# Learned estimates of DFT results for known or invented materials

ML-r²SCAN+rVV10 run on AgSiBi2Se4 (No. 10) finished: interband ε2 (0.5 eV) = 23.0
ML-r²SCAN+rVV10 run on SrInBi4 (No. 63) finished: interband ε2 (0.5 eV) = 120
ML-r2SCAN meta-GGA run on Ti9Ir3Pt10Rh2 (No. 43) finished: interband ε2 (0.5 eV) = 62
ML-r2SCAN meta-GGA run on YCoAl4 (Pmma) finished: interband ε2 (0.5 eV) = 22.2
ML-r2SCAN meta-GGA run on MgCu5Al2 (No. 123) finished: interband ε2 (0.5 eV) = 26.8
ML-r2SCAN meta-GGA run on La2Pd3Ga4 (No. 137) finished: interband ε2 (0.5 eV) = 89
ML-r2SCAN meta-GGA run on NbOsSb (Pnma) finished: interband ε2 (0.5 eV) = 41.0
ML-r2SCAN meta-GGA run on Pd8Rh2B (No. 12) finished: interband ε2 (0.5 eV) = 153
ML-r2SCAN meta-GGA run on PrPtTe (No. 186) finished: interband ε2 (0.5 eV) = 5.7
ML-r2SCAN meta-GGA run on PtCaZn2Au2 (No. 164) finished: interband ε2 (0.5 eV) = 62
ML-r2SCAN meta-GGA run on YZrPt2 (No. 123) finished: interband ε2 (0.5 eV) = 50
ML-r2SCAN meta-GGA run on NaMn2Ge2 (No. 139) finished: interband ε2 (0.5 eV) = 15.9
ML-r2SCAN meta-GGA run on TiMo2C2 (No. 166) finished: interband ε2 (0.5 eV) = 52
ML-r2SCAN meta-GGA run on Sc3Mg3P (No. 227) finished: interband ε2 (0.5 eV) = 71
ML-r2SCAN meta-GGA run on BaCrC (P4/nmm) finished: interband ε2 (0.5 eV) = 31.1
ML-r²SCAN+rVV10 run on Bi2InTe3 (No. 164) finished: interband ε2 (0.5 eV) = 48
ML-r2SCAN meta-GGA run on Cu7GeAl4 (No. 2) finished: interband ε2 (0.5 eV) = 78
ML-r²SCAN+rVV10 run on InSnSiSb (No. 6) finished: interband ε2 (0.5 eV) = 1.16
ML-r²SCAN+rVV10 run on Ba2NbGe (No. 160) finished: interband ε2 (0.5 eV) = 24.6
ML-r2SCAN meta-GGA run on Mg4Ti2NbZn4Rh8 (P63mc) finished: interband ε2 (0.5 eV) = 67
ML-r2SCAN meta-GGA run on Pt3Pd2Zn8 (No. 65) finished: interband ε2 (0.5 eV) = 83
ML-r²SCAN+rVV10 run on In2GeBi2 (Ibam) finished: interband ε2 (0.5 eV) = 135
ML-r2SCAN meta-GGA run on Rh2InN (No. 194) finished: interband ε2 (0.5 eV) = 46
ML-r2SCAN meta-GGA run on CaPd2 (No. 191) finished: interband ε2 (0.5 eV) = 20.1